Values estimated by a neural network for possibly hypothetical materials (not first-principles results):

We ran ML-DFT (r2SCAN) on Cu4Mo2Pd9Sc12 in P-43m, cubic and found that its reflectance (650 nm) is 56.1 %.

We ran ML-r²SCAN+rVV10 on AgAu4Ca2Sb3 in P-4m2, tetragonal and found that its interband ε2 (1 eV) is 18.9.

When CaTa2O6 in P43212 is calculated with ML-HSE06, of the electrons alone, at long wavelengths, the refractive index is 2.06.

When Ga5Mn2V in I4/mmm, tetragonal is calculated with ML-DFT (r2SCAN), the Young's modulus is 164 GPa.